ML-r2SCAN gives amorphous Si36.9Zr2.8O22.3N38 (remark: a learned potential made the glass) a static dielectric constant of 7.8. an ML model of the study of a defect (r²SCAN, against HSE06's band edges) predicts that a Fe_Ge center in chalcopyrite MgGeAs2 (remark: further charges may be stable) has a defect's formation energy in mid-gap, under the growth that favours it of 1.43 eV. an ML model of the study of a defect (r²SCAN, against HSE06's band edges) gives a S_i center in SnO2 (Fd-3m) (remark: further charges may be stable) a defect's formation energy in mid-gap, under the growth that favours it of 1.30 eV. ML-r2SCAN predicts that ZnLi4KP2ClO8 (C2/c) has an energy of formation of -2.41 eV/atom.